These calculated values have been blurred a little, so none is exact

formula & case & method & (-3/-2) triple acceptor level above the valence band [eV] \\
\hline
monoclinic hafnium(IV) oxide & Ta–Sr complex (TaHf–SrHf) & approximate hybrid DFT (HSE06) & 5.68 \\